Values estimated by a neural network for possibly hypothetical materials (not first-principles results).

amorphous tin-arsenic-selenium (13 at.% Sn, 7 at.% As and 80 at.% Se) was studied in ML-r2SCAN+rVV10 (remark: a learned potential made the glass), where its dens. equals 4.52 g/cm3.
amorphous Ge16Se50S34 was studied in ML-r2SCAN+rVV10 (remark: a learned potential made the glass), where its dens. equals 3.47 g/cm3.
Within ML-r2SCAN+rVV10, a-Ti-Zn-Nb-O (cation ratio Ti:Zn:Nb = 53:32:15) (remark: a learned potential made the glass) is found to have a dens. of 4.54 g/cm3.
Within ML-DFT-r2SCAN, amorphous zirconium-yttrium alloy (87 at.% Zr and 13 at.% Y) (remark: a learned potential made the glass) is found to have a dens. of 6.22 g/cm3.
Within ML-r2SCAN+rVV10, amorphous SiAlOxNy (Si:Al = 95:5, O:N = 75:25) (remark: a learned potential made the glass) is found to have a dens. of 2.50 g/cm3.
Within ML-r2SCAN+rVV10, amorphous silver-germanium-tellurium (5 at.% Ag, 5 at.% Ge and 90 at.% Te) (remark: a learned potential made the glass) is found to have a dens. of 5.93 g/cm3.
amorphous boron-phosphorus-nitrogen (6 at.% B, 9 at.% P and 85 at.% N) was studied in ML-DFT-r2SCAN (remark: a learned potential made the glass), where its dens. equals 2.93 g/cm3.
a-B-Si-La-O (cation ratio B:Si:La = 63:26:11) was studied in ML-r2SCAN+rVV10 (remark: a learned potential made the glass), where its dens. equals 2.66 g/cm3.
amorphous In66Hf27Zn7 oxide was studied in ML-r2SCAN+rVV10 (remark: a learned potential made the glass), where its dens. equals 7.56 g/cm3.
Within ML-r2SCAN+rVV10, a-Hf21.2La16.7O51.6N10.6 (remark: a learned potential made the glass) is found to have a dens. of 7.97 g/cm3.
a-P-Ti-O (cation ratio P:Ti = 75:25) was studied in ML-r2SCAN+rVV10 (remark: a learned potential made the glass), where its dens. equals 2.86 g/cm3.
Within ML-DFT-r2SCAN, amorphous iron-cobalt-phosphorus alloy (84 at.% Fe, 3 at.% Co and 13 at.% P) (remark: a learned potential made the glass) is found to have a dens. of 7.34 g/cm3.
a-Zr40O19.8N40.2 was studied in ML-r2SCAN+rVV10 (remark: a learned potential made the glass), where its dens. equals 5.57 g/cm3.
amorphous Zr91Ba9 oxynitride with 83% N was studied in ML-r2SCAN+rVV10 (remark: a learned potential made the glass), where its dens. equals 5.51 g/cm3.
Within ML-r2SCAN+rVV10, amorphous germanium-antimony-tellurium (33 at.% Ge, 41 at.% Sb and 26 at.% Te) (remark: a learned potential made the glass) is found to have a dens. of 5.79 g/cm3.
a-Si-Ge-Na-B-O (cation ratio Si:Ge:Na:B = 55:20:20:5) was studied in ML-r2SCAN+rVV10 (remark: a learned potential made the glass), where its dens. equals 2.67 g/cm3.
Within ML-r2SCAN+rVV10, amorphous Al40Zn35In25 oxide (remark: a learned potential made the glass) is found to have a dens. of 4.93 g/cm3.
Within ML-r2SCAN+rVV10, a-IGTO (In:Sn:Ga = 43:30:27) (remark: a learned potential made the glass) is found to have a dens. of 6.43 g/cm3.
amorphous Fe57B34Hf9 was studied in ML-DFT-r2SCAN (remark: a learned potential made the glass), where its dens. equals 8.29 g/cm3.
amorphous Co74Zr17P9 was studied in ML-DFT-r2SCAN (remark: a learned potential made the glass), where its dens. equals 8.08 g/cm3.
Within ML-r2SCAN+rVV10, a-Zn-Ti-Sn-Ga-O (cation ratio Zn:Ti:Sn:Ga = 53:23:16:8) (remark: a learned potential made the glass) is found to have a dens. of 5.43 g/cm3.
Within ML-r2SCAN+rVV10, a-Te-Nb-Ti-Ta-O (cation ratio Te:Nb:Ti:Ta = 68:21:7:4) (remark: a learned potential made the glass) is found to have a dens. of 5.34 g/cm3.
a-Hf-Mg-Al-O (cation ratio Hf:Mg:Al = 49:34:17) was studied in ML-r2SCAN+rVV10 (remark: a learned potential made the glass), where its dens. equals 6.89 g/cm3.
Within ML-r2SCAN+rVV10, a-Al27.4Y12.8Si2.6O40.6N16.6 (remark: a learned potential made the glass) is found to have a dens. of 3.81 g/cm3.
Within ML-DFT-r2SCAN, amorphous tantalum-yttrium-cobalt alloy (65 at.% Ta, 24 at.% Y and 11 at.% Co) (remark: a learned potential made the glass) is found to have a dens. of 11.85 g/cm3.
Within ML-r2SCAN+rVV10, a-Zr-Ga-Ta-O (cation ratio Zr:Ga:Ta = 48:32:20) (remark: a learned potential made the glass) is found to have a dens. of 5.99 g/cm3.
a-Bi-Nb-B-O (cation ratio Bi:Nb:B = 51:43:6) was studied in ML-r2SCAN+rVV10 (remark: a learned potential made the glass), where its dens. equals 6.59 g/cm3.
a-Mg-In-Zr-O (cation ratio Mg:In:Zr = 40:40:20) was studied in ML-r2SCAN+rVV10 (remark: a learned potential made the glass), where its dens. equals 5.31 g/cm3.
a-Ti-Si-Al-Nb-O (cation ratio Ti:Si:Al:Nb = 62:18:10:10) was studied in ML-r2SCAN+rVV10 (remark: a learned potential made the glass), where its dens. equals 3.58 g/cm3.
Within ML-r2SCAN+rVV10, a-Ti-Al-O (cation ratio Ti:Al = 57:43) (remark: a learned potential made the glass) is found to have a dens. of 3.66 g/cm3.
amorphous titanium-copper alloy (53 at.% Ti and 47 at.% Cu) was studied in ML-DFT-r2SCAN (remark: a learned potential made the glass), where its dens. equals 6.28 g/cm3.
Within ML-r2SCAN+rVV10, a-Ga22.1La19.6O49.5N8.7 (remark: a learned potential made the glass) is found to have a dens. of 5.79 g/cm3.